tetragonal Y₂CaPN₄F (I4/mcm) was studied in ML-r2SCAN meta-GGA, where its phonon contribution to the static permittivity equals 16.3. Teᵢ in tetragonal AlAgTe₂ (I4̄2d) (at the chemical potential limit most favorable to the defect) was studied in ML-r2SCAN+rVV10 with HSE06 band edges (remark: further charges may be stable), where its E_form at the VBM (q = 0) equals 1.88 eV. Within ML-r2SCAN+U shifted to the HSE06 gap, orthorhombic Sr₂KPO₅ (Cmc2₁) is found to have an index of refraction along c at a wavelength of 589 nm of 1.67. Within ML-r2SCAN meta-GGA, monoclinic Nb₂SnMg₂O₈ (C2/c) is found to have an estimated V(dE_g/dV) of 5.50 eV. Within ML-r2SCAN meta-GGA, hexagonal Al₅Rh₂ (P6₃/mmc) is found to have an incompressibility K of 148 GPa. tetragonal Tl₄Hg₃Sb₂PPt₂ (I4/m) was studied in ML-r2SCAN+rVV10, where its estimated SOC-corrected band gap equals 0.00 eV. Within ML-r2SCAN meta-GGA, tetragonal Cu₂ScTi (P4/mmm) is found to have a P(E_F) of 11 %. monoclinic SnAs₂O₇ (P2₁) was studied in ML-r2SCAN + SOC, where its SOC-induced valence-band spin splitting equals 0.04 meV.